# Estimates from a network trained on simulations for real and hypothetical materials (not calculations)

With ML-r2SCAN, quasi-harmonic to first order, we obtain for FeCu4Sn (F-43m) a r²SCAN orientation-averaged coefficient of linear thermal expansion at 300 K of 17.5 ×10⁻⁶ K⁻¹.
Calculations on Al2CrPa (Cmcm) with ML-r2SCAN, quasi-harmonic to first order yield a r²SCAN orientation-averaged coefficient of linear thermal expansion at 300 K of 11.2 ×10⁻⁶ K⁻¹.
Calculations on MgGaFe3 (Pm-3m) with ML-r2SCAN, quasi-harmonic to first order yield a r²SCAN orientation-averaged coefficient of linear thermal expansion at 300 K of 13.8 ×10⁻⁶ K⁻¹.
With ML-r2SCAN, quasi-harmonic to first order, we obtain for ThLi2S3 (C2/m) a r²SCAN orientation-averaged coefficient of linear thermal expansion at 300 K of 24.0 ×10⁻⁶ K⁻¹.
With ML-r2SCAN, quasi-harmonic to first order, we obtain for Sn6Ga7 (R-3m) a r²SCAN orientation-averaged coefficient of linear thermal expansion at 300 K of 21.4 ×10⁻⁶ K⁻¹.
Calculations on Ta3Sc4SeS7 (P6_3/m) with ML-r2SCAN yield an average linear thermal expansivity at T = 300 K of 9.1 ×10⁻⁶ K⁻¹.
With ML-r2SCAN+U, we obtain for V2CaO5 (Pmmn) an average linear thermal expansivity at T = 300 K of 10.2 ×10⁻⁶ K⁻¹.
Calculations on AcCsS2 (P6_3/mmc) with ML-r2SCAN yield an average linear thermal expansivity at T = 300 K of 15.1 ×10⁻⁶ K⁻¹.
Calculations on GdZrScTiGe2 (I4/mmm) with ML-r2SCAN, quasi-harmonic to first order yield a r²SCAN orientation-averaged coefficient of linear thermal expansion at 300 K of 9.5 ×10⁻⁶ K⁻¹.
Calculations on Fe5BeB2 (I4/mcm) with ML-r2SCAN yield an average linear thermal expansivity at T = 300 K of 8.8 ×10⁻⁶ K⁻¹.
Calculations on FeSrP (P4/nmm) with ML-r2SCAN, quasi-harmonic to first order yield a r²SCAN orientation-averaged coefficient of linear thermal expansion at 300 K of 14.5 ×10⁻⁶ K⁻¹.
With ML-r2SCAN+rVV10, quasi-harmonic to first order, we obtain for CsBiZnTe3 (Cmcm) a r²SCAN orientation-averaged coefficient of linear thermal expansion at 300 K of 21.8 ×10⁻⁶ K⁻¹.
Calculations on cobalt(II) metavanadate (P2_1/c) with ML-r2SCAN, quasi-harmonic to first order yield a r²SCAN orientation-averaged coefficient of linear thermal expansion at 300 K of 10.1 ×10⁻⁶ K⁻¹.
Calculations on AgRh2Mg4 (R-3m) with ML-r2SCAN yield an average linear thermal expansivity at T = 300 K of 14.2 ×10⁻⁶ K⁻¹.
With ML-r2SCAN, quasi-harmonic to first order, we obtain for Ga2Pt3 (P6_3/mmc) a r²SCAN orientation-averaged coefficient of linear thermal expansion at 300 K of 10.2 ×10⁻⁶ K⁻¹.
With ML-r2SCAN, we obtain for GaLa3O6 (Cm) an average linear thermal expansivity at T = 300 K of 8.9 ×10⁻⁶ K⁻¹.
With ML-r2SCAN, quasi-harmonic to first order, we obtain for Ni4Ce2GeAs3 (P4mm) a r²SCAN orientation-averaged coefficient of linear thermal expansion at 300 K of 14.3 ×10⁻⁶ K⁻¹.
Calculations on Ca5Ti3N8 (R-3m) with ML-r2SCAN yield an average linear thermal expansivity at T = 300 K of 12.4 ×10⁻⁶ K⁻¹.
With ML-r2SCAN, we obtain for Fe2V5NbSi3 (Pnma) an average linear thermal expansivity at T = 300 K of 7.7 ×10⁻⁶ K⁻¹.
With ML-r2SCAN, quasi-harmonic to first order, we obtain for Li3Zr3ScBi3Sb (Pmmn) a r²SCAN orientation-averaged coefficient of linear thermal expansion at 300 K of 14.2 ×10⁻⁶ K⁻¹.
With ML-r2SCAN, we obtain for elemental phosphorus (P6_3/mmc) an average linear thermal expansivity at T = 300 K of 9.9 ×10⁻⁶ K⁻¹.
With ML-r2SCAN, quasi-harmonic to first order, we obtain for Ni8TiYB2 (P6/mmm) a r²SCAN orientation-averaged coefficient of linear thermal expansion at 300 K of 9.9 ×10⁻⁶ K⁻¹.
With ML-r2SCAN, we obtain for Ru3Nb (Pm-3m) an average linear thermal expansivity at T = 300 K of 7.8 ×10⁻⁶ K⁻¹.
With ML-r2SCAN, we obtain for Ag3SbSe4 (I-42m) an average linear thermal expansivity at T = 300 K of 7.0 ×10⁻⁶ K⁻¹.
With ML-r2SCAN, quasi-harmonic to first order, we obtain for Ti5IrPt4 (P-1) a r²SCAN orientation-averaged coefficient of linear thermal expansion at 300 K of 9.1 ×10⁻⁶ K⁻¹.
Calculations on Ag2Ba3Mo3Re2O20 (I41/a) with ML-r2SCAN, quasi-harmonic to first order yield a r²SCAN orientation-averaged coefficient of linear thermal expansion at 300 K of 13.2 ×10⁻⁶ K⁻¹.
Calculations on InCo (Pm-3m) with ML-r2SCAN, quasi-harmonic to first order yield a r²SCAN orientation-averaged coefficient of linear thermal expansion at 300 K of 15.9 ×10⁻⁶ K⁻¹.
Calculations on Ta9Ti6AlRh4 (P3m1) with ML-r2SCAN yield an average linear thermal expansivity at T = 300 K of 6.7 ×10⁻⁶ K⁻¹.
Calculations on manganese diantimonide (Pa-3) with ML-r2SCAN yield an average linear thermal expansivity at T = 300 K of 13.9 ×10⁻⁶ K⁻¹.
With ML-r2SCAN, we obtain for CsY6Al2C6 (Pm-3m) an average linear thermal expansivity at T = 300 K of 8.1 ×10⁻⁶ K⁻¹.
With ML-r2SCAN, quasi-harmonic to first order, we obtain for NbSc2B4 (Imm2) a r²SCAN orientation-averaged coefficient of linear thermal expansion at 300 K of 6.2 ×10⁻⁶ K⁻¹.
With ML-r2SCAN, quasi-harmonic to first order, we obtain for TaMgLaCaO6 (P-1) a r²SCAN orientation-averaged coefficient of linear thermal expansion at 300 K of 9.1 ×10⁻⁶ K⁻¹.